Machine-learning estimates, not calculations

## Al2O3 [C2/m], phosphorus migration by the vacancy mechanism, θ-phase, on O's site, paired with a vacancy of O, charge +3
surrogate r2SCAN results
migration energy: 2.45 eV

## HfZrO4 [Pc], Mg_Zr-Zn_Hf complex, an ordered alloy
estimated HSE06 results
defect-pair binding energy for Mg_Zr(0) + Zn_Hf(0) → Mg_Zr–Zn_Hf(0): 1.37 eV

## wurtzite AlN [P63mc], single Ta atom replacing Al immediately neighbouring a single Mg atom replacing Al
ML-HSE06 results
binding energy at E_F = mid-gap: 1.11 eV

## baddeleyite-type HfO2, Mg-on-Hf substitution and the Na_Hf substitutional defect on neighbouring sites
estimated HSE06 results
charge-conserving binding energy for Mg_Hf(0) + Na_Hf(-1) → Mg_Hf–Na_Hf(-1): 1.17 eV

## diamond cubic Si [Fd-3m], complex of Pt on the Si site and Y replacing a Si atom
ML-HSE06 results
defect-pair binding energy for Pt_Si(0) + Y_Si(0) → Pt_Si–Y_Si(0): 1.34 eV

## alpha-quartz SiO2 [P3221], nearest-neighbour configuration of Ag on the Si sublattice and Mg occupying one Si site
ML-estimated HSE06 results
binding energy (positive if they attract) (Ag_Si(-3) + Mg_Si(-2) → Ag_Si–Mg_Si(-5)): -2.84 eV

## 2H-MoS2, Na_Mo-S_Mo complex
ML-HSE06 results
binding energy (positive if they attract) (Na_Mo(-2) + S_Mo(0) → Na_Mo–S_Mo(-2)): 1.13 eV

## monoclinic ZrO2 [P21/c], Zn occupying one Zr site with one H atom in an interstitial position as its nearest neighbour
estimated HSE06 results
binding energy of the neutral pair: 4.68 eV